Surrogate-model predictions

4H-SiC, C-site In paired with Si-site As
functional: surrogate HSE
binding energy (positive if they attract) (As_Si(+1) + In_C(-1) → As_Si–In_C(0)): 0.97 eV

wurtzite AlN (space group P63mc), Ga on Al's site next to Mo on Al's site
functional: ML-estimated HSE
binding energy (positive if they attract) (Ga_Al(0) + Mo_Al(-2) → Ga_Al–Mo_Al(-2)): 0.02 eV

m-HfO2, Hf-site Nb paired with Hf-site C
functional: ML-HSE
binding energy (positive if they attract) (between neutral defects): 0.4 eV

ZB GaAs, Ga-site Ti paired with As-site O
functional: estimated HSE
binding energy (positive if they attract) (O_As(+1) + Ti_Ga(+1) → O_As–Ti_Ga(+2)): 0.04 eV

h-BN (space group P63/mmc), B-site In paired with a B-on-N antisite defect
functional: estimated HSE
binding energy (positive if they attract) (B_N(+1) + In_B(+1) → B_N–In_B(+2)): 3.37 eV

ordered Hf0.5Zr0.5O2 (space group Pc), Mn interstitial paired with Zr-site Si, ordered alloy
functional: estimated HSE
binding energy (positive if they attract) (Si_Zr(0) + Mn_i(-1) → Si_Zr–Mn_i(-1)): 1.16 eV